{"formula": "SrCeO4Ge4", "sg": "P4/mmm", "xc": "ML-DFT-r2SCAN", "formation enthalpy [eV/atom]": -1.85}
{"formula": "rhombohedral Sc16Si3Ge3Te6O2", "sg": "R-3m", "xc": "ML-DFT-r2SCAN", "formation enthalpy [eV/atom]": -1.37}
{"formula": "NbPa3N6", "sg": "Ia-3", "xc": "ML-DFT-r2SCAN", "formation enthalpy [eV/atom]": -1.70}
{"formula": "orthorhombic YSeI", "sg": "Pmmn", "xc": "ML-r²SCAN+rVV10", "formation enthalpy [eV/atom]": -1.96}